Learned estimates of DFT results (not simulated directly)

compound, theory, ΔG_seg at grain boundaries [eV]
Cu(Ga) alloy at 400 K, ML-r2SCAN, -0.23
Cu(Sr) alloy at 750 K, ML-r2SCAN, -1.94
Rh(Ta) alloy at 700 K, ML-r2SCAN, -0.18
K impurity in HCP Co at T = 600 K, ML-r2SCAN, -1.75
Ru in Mo at 800 K, ML-r2SCAN, -0.93
Te in Cu at 550 K, ML-r2SCAN, -0.95
Al(Au) alloy at 400 K, ML-r2SCAN, -0.47
Rh(Hf) alloy at 800 K, ML-r2SCAN, -0.33
Rh(Be) alloy at 450 K, ML-r2SCAN, -0.60
Ta(Te) alloy at 750 K, ML-r2SCAN, -0.93
Bi in Ti at 600 K, ML-r2SCAN, -0.38
Cu(Sc) alloy at 550 K, ML-r2SCAN, -0.83
Cu(In) alloy at 550 K, ML-r2SCAN, -0.56
Hg in Ru at 550 K, ML-r2SCAN, -0.90
Cu(H) alloy at 400 K, ML-r2SCAN, -0.24
Nb in Al at 700 K, ML-r2SCAN, -0.37
Au(K) alloy at 500 K, ML-r2SCAN, -1.00
Au(Ru) alloy at 600 K, ML-r2SCAN, -0.10
Au(Be) alloy at 900 K, ML-r2SCAN, -0.51
Ni(Re) alloy at 750 K, ML-r2SCAN, -0.16
O in Rh at 800 K, ML-r2SCAN, -1.13
Mo(Cr) alloy at 750 K, ML-r2SCAN, -0.38
O in Cu at 650 K, ML-r2SCAN, -0.83
Ru(Li) alloy at 850 K, ML-r2SCAN, -0.49
La in Ru at 700 K, ML-r2SCAN, -1.60
Pd(In) alloy at 400 K, ML-r2SCAN, -0.13
Ti(Re) alloy at 600 K, ML-r2SCAN, -0.44
Ru(Se) alloy at 600 K, ML-r2SCAN, -1.23
Tl in W at 500 K, ML-r2SCAN, -1.90
Cu(Au) alloy at 850 K, ML-r2SCAN, -0.32
Si in Co at 900 K, ML-r2SCAN, -0.28